monoclinic CuFeSc₂O₆ [P2/m, monoclinic], temperature: 300
functional: ML-r2SCAN
mean lattice thermal conductivity with one isotope of each element at 300 K by the Boltzmann equation in r2SCAN: 7.1 W/(m K)

SnS3 [C2], at 300 K
functional: ML-r²SCAN+rVV10
isotopically pure lattice thermal conductivity: 1.98 W/(m K)

monoclinic PrNbO₄ [P2₁/c, monoclinic], at 300 K
functional: ML-r2SCAN
isotopically pure lattice thermal conductivity: 2.11 W/(m K)

tetragonal Ca₆SrMnO₈ [P4/mmm, tetragonal], at 300 K
functional: ML-r²SCAN+U
isotopically pure lattice thermal conductivity: 6.2 W/(m K)

SrBiAlGeO6 [F-43m], temperature: 300
functional: ML-r2SCAN
mean lattice thermal conductivity with one isotope of each element at 300 K by the Boltzmann equation in r2SCAN: 4.2 W/(m K)

K4Si57As8 [P-4m2], at 300 K
functional: ML-r2SCAN
isotopically pure lattice thermal conductivity: 7.4 W/(m K)

orthorhombic GeS₂ [Pna2₁, orthorhombic], temperature: 300
functional: ML-r2SCAN
mean lattice thermal conductivity with one isotope of each element at 300 K by the Boltzmann equation in r2SCAN: 3.9 W/(m K)

monoclinic Si₆B₂Pt₃O₂₁ [C2, monoclinic], at 300 K
functional: ML-r2SCAN
isotopically pure lattice thermal conductivity: 10.6 W/(m K)

MgInAlS4 [P3m1], at 300 K
functional: ML-r2SCAN
isotopically pure lattice thermal conductivity: 11.1 W/(m K)

triclinic MgZn₂CdTe₂Se₂ [P-1, triclinic], temperature: 300
functional: ML-r²SCAN+rVV10
mean lattice thermal conductivity with one isotope of each element at 300 K by the Boltzmann equation in r2SCAN: 5.3 W/(m K)

Ag2ZnSiS4 [Pc], at 300 K
functional: ML-r2SCAN
isotopically pure lattice thermal conductivity: 0.65 W/(m K)

rhombohedral K₄PbI₆ [R-3c, rhombohedral], at 300 K
functional: ML-r²SCAN+rVV10
isotopically pure lattice thermal conductivity: 0.37 W/(m K)

triclinic Re₂AsS₄I₂ [P-1, triclinic], temperature: 300
functional: ML-r²SCAN+rVV10
mean lattice thermal conductivity with one isotope of each element at 300 K by the Boltzmann equation in r2SCAN: 2.79 W/(m K)

rhombohedral Tl₂AgZnScTe₄ [R3m, rhombohedral], temperature: 300
functional: ML-r2SCAN
mean lattice thermal conductivity with one isotope of each element at 300 K by the Boltzmann equation in r2SCAN: 0.48 W/(m K)

tetragonal Ba₂Ca₂SbAsSe [I4mm, tetragonal], at 300 K
functional: ML-r²SCAN+rVV10
isotopically pure lattice thermal conductivity: 1.63 W/(m K)

orthorhombic Gd(SeO₃)Cl [Pbca, orthorhombic]
functional: ML-r2SCAN
mean lattice thermal conductivity with one isotope of each element at 300 K by the Boltzmann equation in r2SCAN: 1.40 W/(m K)

orthorhombic BaSrCu₂S₆ [Fmm2, orthorhombic], at 300 K
functional: ML-r²SCAN+rVV10
isotopically pure lattice thermal conductivity: 1.13 W/(m K)

LaAl8In3N12 [P21]
functional: ML-r2SCAN
mean lattice thermal conductivity with one isotope of each element at 300 K by the Boltzmann equation in r2SCAN: 22.4 W/(m K)

Th2Te3Se [P21/m], at 300 K
functional: ML-r²SCAN+rVV10
isotopically pure lattice thermal conductivity: 1.41 W/(m K)

tetragonal Cs₂Na₂ZnGa₂Te₆ [I-4, tetragonal], at 300 K
functional: ML-r2SCAN
isotopically pure lattice thermal conductivity: 0.45 W/(m K)

orthorhombic BaB₂O₄ [Pbcn, orthorhombic]
functional: ML-r2SCAN
mean lattice thermal conductivity with one isotope of each element at 300 K by the Boltzmann equation in r2SCAN: 3.3 W/(m K)

tetragonal BeSn₂N₂ [I4/m, tetragonal], temperature: 300
functional: ML-r²SCAN+rVV10
mean lattice thermal conductivity with one isotope of each element at 300 K by the Boltzmann equation in r2SCAN: 10.6 W/(m K)

La4O4Se3 [Amm2], at 300 K
functional: ML-r2SCAN
isotopically pure lattice thermal conductivity: 4.5 W/(m K)

PaSc5C5 [Cm]
functional: ML-r2SCAN
mean lattice thermal conductivity with one isotope of each element at 300 K by the Boltzmann equation in r2SCAN: 7.4 W/(m K)

monoclinic Na₂Th(PO₄)₂ [C2/c, monoclinic], temperature: 300
functional: ML-r2SCAN
mean lattice thermal conductivity with one isotope of each element at 300 K by the Boltzmann equation in r2SCAN: 1.21 W/(m K)

orthorhombic Y₂TiO₅ [Cmcm, orthorhombic]
functional: ML-r2SCAN
mean lattice thermal conductivity with one isotope of each element at 300 K by the Boltzmann equation in r2SCAN: 5.6 W/(m K)

tetragonal K₂NiH₄ [I4/mmm, tetragonal], temperature: 300
functional: ML-r2SCAN
mean lattice thermal conductivity with one isotope of each element at 300 K by the Boltzmann equation in r2SCAN: 5.0 W/(m K)

monoclinic BiRhSe₃ [P2₁/m, monoclinic]
functional: ML-r²SCAN+rVV10
mean lattice thermal conductivity with one isotope of each element at 300 K by the Boltzmann equation in r2SCAN: 3.7 W/(m K)

monoclinic Ba₃Ga₁₀CO₂₀ [C2/m, monoclinic], at 300 K
functional: ML-r2SCAN
isotopically pure lattice thermal conductivity: 2.12 W/(m K)

orthorhombic Ca₂HfO₄ [Pbam, orthorhombic]
functional: ML-r2SCAN
mean lattice thermal conductivity with one isotope of each element at 300 K by the Boltzmann equation in r2SCAN: 9.1 W/(m K)

triclinic SrMgCu₂Sn₂Te₆ [P-1, triclinic], at 300 K
functional: ML-r²SCAN+rVV10
isotopically pure lattice thermal conductivity: 0.59 W/(m K)

MgBe3Se4 [I-42m], at 300 K
functional: ML-r2SCAN
isotopically pure lattice thermal conductivity: 29.3 W/(m K)